{"compound": "amorphous Nb20.9Ti9O70.1", "method": "ML-r2SCAN meta-GGA", "remark": "a learned potential made the glass", "static dielectric constant": 26.5}
{"compound": "Co3Zn deposited on amorphous ZrO2, with 7 interfacial O atoms per nm²", "method": "ML-r2SCAN meta-GGA", "remark": "a learned potential made the glass", "unrelaxed work of separation [J/m²]": 2.79}
{"compound": "amorphous gallium-germanium-sulfur (15 at.% Ga, 42 at.% Ge and 43 at.% S)", "method": "ML-r2SCAN+D3", "remark": "a learned potential made the glass", "formation energy [eV/atom]": -0.25}
{"compound": "(301)-oriented LiSn6Zn2 surface", "space_group": "P42/mnm, #136", "method": "ML-RPBE", "adsorption energy of H by RPBE [eV]": 0.28}
{"compound": "TiAl(101)/Zr-ended CaZrO3(010) stack", "method": "ML-r2SCAN+rVV10 with HSE06 band edges", "electron barrier [eV]": 1.56}
{"compound": "Rh", "space_group": "Fm-3m", "system": "dilute Hf solute", "method": "ML-r2SCAN meta-GGA", "heat of solution from its element [eV]": -2.62}
{"compound": "Sr2Ag3FeSn4", "space_group": "P-4m2", "method": "ML-r2SCAN meta-GGA", "plasma frequency [eV]": 3.37}
{"compound": "interface between InP3 and InGaP2(110)", "method": "ML-r2SCAN with HSE06 band edges", "remark": "this method failed a lab check", "electron barrier [eV]": 0.86}
{"compound": "LaAlO3", "space_group": "Cmcm", "method": "ML-r2SCAN meta-GGA", "mean linear thermal expansion at 300 K [ppm/K]": 6.2}
{"compound": "(110)-oriented Cu15Si4-type Li15Ge4 surface", "method": "ML-r2SCAN meta-GGA", "adsorption energy of H2O by r2SCAN [eV]": -1.06}
{"compound": "amorphous Sn17.5Zn14.2W4.7O63.5", "method": "ML-r2SCAN+rVV10", "remark": "a learned potential made the glass", "density [g/cm³]": 6.43}
{"compound": "interface between VCoSi and In2AsP(001)", "method": "ML-r2SCAN meta-GGA", "interface energy [J/m²]": 1.44}
{"compound": "interface between Hf2Cu and 3C-SiC(110)", "method": "ML-r2SCAN meta-GGA", "interface energy [J/m²]": 1.22}
{"compound": "Ru(0001)/Si-ended CoSi(111) stack", "method": "ML-r2SCAN+rVV10", "remark": "this method failed a lab check", "work of separation [J/m²]": 4.33}
{"compound": "Ca3GeS4", "space_group": "Pmm2, #25", "method": "ML-HSE06 hybrid DFT", "electronic permittivity": 6.49}
{"compound": "Nb on CdZnTe2(110)", "method": "ML-r2SCAN meta-GGA", "interface energy [J/m²]": 0.70}
{"compound": "GaAsSb (81.25% Sb)/AlGaSb (37.5% Al) on AlAs(001)", "method": "ML-HSE06 + SOC", "remark": "this method failed a lab check", "electron barrier from the first layer into the second [eV]": -0.10}
{"compound": "Dy2Ga3Cu4Ir", "space_group": "Cm, #8", "method": "ML-r2SCAN meta-GGA", "plasma energy in r2SCAN [eV]": 4.33}
{"compound": "Ga7AlO12", "space_group": "P-1", "system": "Fe on Ga's site", "method": "ML-r2SCAN with HSE06 band edges", "remark": "further charges may be stable", "transition level above valence band (0/-1) [eV]": 4.02}
{"compound": "ML α-In2Se3 (octahedral In down)/VTe2 interface", "method": "ML-r2SCAN+rVV10", "unrelaxed work of separation [J/m²]": 0.26}
{"compound": "(010)-oriented BaSnSb surface", "space_group": "Pnma, #62", "method": "ML-r2SCAN meta-GGA", "surface energy [J/m²]": 0.36}
{"compound": "amorphous Co37Fe20Ta20Nb23", "method": "ML-r2SCAN meta-GGA", "remark": "a learned potential made the glass; the modulus is about 15% above a fully relaxed glass's", "Young's modulus [GPa]": 146}
{"compound": "(241)-oriented Ac4LaTbTa2N8 surface", "space_group": "C2/m, #12", "method": "ML-r2SCAN meta-GGA", "adsorption energy of O by r2SCAN [eV]": -2.44}
{"compound": "Pr2O2Se", "space_group": "I4/mmm", "system": "(103) surface, from the bulk band edges", "method": "ML-r2SCAN meta-GGA", "remark": "4f levels left out", "ionization energy [eV]": 4.59}
{"compound": "BaMoZnGa2", "space_group": "P4/mmm", "method": "ML-r2SCAN meta-GGA", "plasma frequency [eV]": 2.77}
{"compound": "ZnCdSe (50% Zn)/In0.25Al0.3125Ga0.4375As0.25Sb0.75 on InP(001)", "method": "ML-HSE06 + SOC", "remark": "this method failed a lab check", "electron barrier from the first layer into the second [eV]": 0.62}
{"compound": "amorphous B29.6Hf6.5Na4.5O59.5", "method": "ML-r2SCAN with HSE06's shift", "remark": "a learned potential made the glass; this method failed a lab check", "estimated Tauc gap [eV]": 6.62}
{"compound": "MgCuSn", "space_group": "F-43m", "method": "ML-PBEsol + SOC", "phonon-limited resistivity at 300 K [μΩ cm]": 5.8}
{"compound": "V4InB4", "space_group": "Immm, #71", "method": "ML-r2SCAN meta-GGA", "shear modulus [GPa]": 149}
{"compound": "NbZr on amorphous SiO2", "method": "ML-r2SCAN meta-GGA", "remark": "a learned potential made the glass; this method failed a lab check", "effective work function [eV]": 3.74}
{"compound": "MgS0.3125Te0.6875/InSb on ZnTe(001)", "method": "ML-HSE06 + SOC", "remark": "this method failed a lab check", "hole barrier from the first layer into the second [eV]": -1.73}
{"compound": "Ba4Bi2O", "space_group": "I4mm, #107", "system": "Pm atom occupying a Ba lattice site (Pm_Ba), at the allowed chemical potentials that minimize its formation energy", "method": "ML-r2SCAN+rVV10 with HSE06 band edges", "remark": "further charges may be stable", "formation energy with Fermi level in mid gap [eV]": -0.10}